Estimated by a model fitted to DFT

Within estimated r²SCAN+rVV10, RuAs₂(010) on MgO₂H₂(0001) is found to have a work of separation of 0.33 J/m².

NbRuSb(110) on BP(110) was studied in estimated r²SCAN+rVV10, where its work of separation equals 2.63 J/m².

Within estimated r²SCAN+rVV10, VN(100) on TaP(001) is found to have a work of separation of 3.57 J/m².

Within estimated r²SCAN+rVV10, Im-3m Nb(110) on C2/c Ta2O5(111) (remark: this method failed a lab check: work of separation) is found to have a work of separation of 2.41 J/m².

Within estimated r²SCAN+rVV10, Tl₂PtCl₆(100) on MgSb₂O₆(100) is found to have a work of separation of 0.25 J/m².

BaNbO₃(111) on Nb₂O₅(100) was studied in estimated r²SCAN+rVV10 (remark: this method failed a lab check: work of separation), where its work of separation equals 3.19 J/m².

FePt(101) on ZrRh₃(100) was studied in estimated r²SCAN+rVV10, where its work of separation equals 4.06 J/m².

Within estimated r²SCAN+rVV10, Li₂PdO₂(001) on LaOS(110) is found to have a work of separation of 1.03 J/m².

Cu₃NbS₄(100) on PrAlO₃(011̄2) was studied in estimated r²SCAN+rVV10, where its work of separation equals 1.25 J/m².

Within estimated r²SCAN+rVV10, Cmcm BaPd(111) on R-3m CdCl2(0001) (remark: this method failed a lab check: work of separation) is found to have a work of separation of 0.4 J/m².

Fm-3m Al(100) on Pm-3m ScRh3(110) was studied in estimated r²SCAN+rVV10, where its work of separation equals 5.18 J/m².

Within estimated r²SCAN+rVV10, HoTl(111) on Ta₃AlC₂(0001) is found to have a work of separation of 3.27 J/m².

Ta₂Ni(211) on Na(110) was studied in estimated r²SCAN+rVV10, where its work of separation equals 1.49 J/m².

Bi₂GeTe₄(0001) on MgPSe₃(0001) was studied in estimated r²SCAN+rVV10, where its work of separation equals 0.22 J/m².

Within estimated r²SCAN+rVV10, V₂GaC(0001) on BaI₂(001) (remark: this method failed a lab check: work of separation) is found to have a work of separation of 0.95 J/m².

a film of Zr(0001) on MgSiN₂(100) (β-NaFeO2 structure) was studied in estimated r²SCAN+rVV10 (remark: this method failed its lab check), where its work of separation equals 2.75 J/m².

Within estimated r²SCAN+rVV10, NbTe₂(201̄) on Ti₃Se₄(101̄0) is found to have a work of separation of 1.12 J/m².

a film of Pd(001) on CdF₂(110) (fluorite structure) was studied in estimated r²SCAN+rVV10 (remark: this method failed a lab check: a work of adhesion's change between two substrates), where its work of separation equals 1.19 J/m².

Within estimated r²SCAN+rVV10, BaPd(010) on RbAlF₄(001) (remark: this method failed a lab check: work of separation) is found to have a work of separation of 0.16 J/m².

Within estimated r²SCAN+rVV10, LiPd(101̄1) on Al(111) is found to have a work of separation of 2.87 J/m².

Within estimated r²SCAN+rVV10, FePt(100) on hexagonal MoS₂(0001) (remark: this method failed a lab check: work of separation) is found to have a work of separation of 1.54 J/m².

P4/mmm Sr2Nb5O9(001) on I4/mmm Pa(110) was studied in estimated r²SCAN+rVV10, where its work of separation equals 2.62 J/m².

Within estimated r²SCAN+rVV10, YF₃(101) on tetragonal PbTiO₃(100) is found to have a work of separation of 0.82 J/m².

Within estimated r²SCAN+rVV10, Fm-3m Pt(100) on P63/mmc Hf3Al3C5(0001) is found to have a work of separation of 5.11 J/m².